{"formula": "Al0.56Hf0.26Zr0.18Ox glass", "xc": "ML-r2SCAN+rVV10", "remark": "a learned potential made the glass", "volumetric mass density [g/cm3]": 5.62}
{"formula": "yttrium aluminum oxide glass (Al/(Y+Al) = 0.49)", "xc": "ML-r2SCAN+rVV10", "remark": "a learned potential made the glass", "volumetric mass density [g/cm3]": 4.27}
{"formula": "Ta0.6Te0.19Hf0.16Zr0.05Ox glass", "xc": "ML-r2SCAN+rVV10", "remark": "a learned potential made the glass", "volumetric mass density [g/cm3]": 7.29}
{"formula": "amorphous Al53Co25Zr15Mg7 oxide", "xc": "ML-r2SCAN+rVV10", "remark": "a learned potential made the glass", "volumetric mass density [g/cm3]": 4.08}